Values estimated by a neural network for known or invented materials (not simulated directly):

When Mo$_{5}$Si$_{3}$(110)/MnF$_{2}$(100) is calculated with ML-r²SCAN+rVV10 (remark: this method failed a lab check), the work of interfacial separation is 1.1 J/m².
When ZnZrO$_{x}$ glass (Zn:Zr = 68:32) is calculated with ML-r²SCAN+rVV10 (remark: a learned potential made the glass), the E-modulus is 105 GPa.
We ran ML-r²SCAN on crystalline CoTa on amorphous HfO2 with 7 O/nm² between them (remark: a learned potential made the glass) and found that its unrelaxed W$_{sep}$ is 3.0 J/m².
When monoclinic BaNiSb$_{4}$O$_{12}$ (P2$_{1}$) is calculated with ML-r²SCAN, quasi-harmonic to first order, the mean linear thermal expansion coefficient at 300 K from r2SCAN is 6 ×10⁻⁶ K⁻¹.
When AgCa on amorphous SiO2 is calculated with ML-r²SCAN (remark: a learned potential made the glass), the unrelaxed W$_{sep}$ is 2.2 J/m².
When a neutral Zn vacancy in cubic ZnPt$_{7}$ (Fm$\bar{3}$m) (Zn-rich) is calculated with ML-r²SCAN, the defect formation enthalpy ΔH$_{f}$ is 2.0 eV.
When the (0001) surface of Ir3AuBi8 (R-3) is calculated with ML-r²SCAN, the surface energy per unit area is 0.6 J/m².
We ran ML-r²SCAN on the monoclinic SrY$_{3}$HfN$_{5}$(010) surface (P2/m) (from the bulk band edges) and found that its E$_{vac}$ − E$_{VBM}$ is 2.9 eV.
We ran ML-HSE06 on Mn4Fe5 (C2/m) and found that its estimated VBM–CBM gap is 0.0 eV.
When Ge–Se–S glass (34 at.% Ge, 16 at.% Se and 50 at.% S) is calculated with ML-r²SCAN+D3 (remark: a learned potential made the glass), the form. energy is -0.2 eV per atom.
When CrN(100)/cubic CuI(100) is calculated with ML-r²SCAN+rVV10 (remark: this method failed a lab check), the work of interfacial separation is 0.7 J/m².
We ran ML-r²SCAN on the Mn_B–B_Mn double antisite in orthorhombic ZrMn$_{4}$B$_{2}$ (Cmmm) (charge: 0) and found that its total energy change on exchanging the positions of two nearby atoms is 2.2 eV.
When Y-Si-Mg-B-O-N glass (cation ratio Y:Si:Mg:B = 31:30:28:11, N/(N+O) = 0.38) is calculated with ML-r²SCAN+rVV10 (remark: a learned potential made the glass), the E-modulus is 117 GPa.
When a film of Cu(001) on YTaO$_{4}$(010) is calculated with ML-r²SCAN+rVV10 with HSE06 band edges, the n-type barrier height is 1.0 eV.
We ran ML-r²SCAN+rVV10 on amorphous Ti50Zr35Pb15 oxide (remark: a learned potential made the glass) and found that its E-modulus is 103 GPa.
When a film of Tl(0001) on CaTiO$_{3}$(100) is calculated with ML-r²SCAN+rVV10 with HSE06 band edges, the n-type barrier height is 0.2 eV.